Surrogate-model predictions

Compound & Space group & Case & Method & Result \\
\hline
4H-SiC & P63mc & As on C's site next to vanadium (V, which isn't a vacancy) on Si's site & estimated HSE06 & complex binding energy (Fermi energy at the valence band edge, positive = bound) 0.31 eV \\
monoclinic HfO2 & - & Al_Hf-Cu_i pair & surrogate HSE06 & E_B (neutral) 5.22 eV \\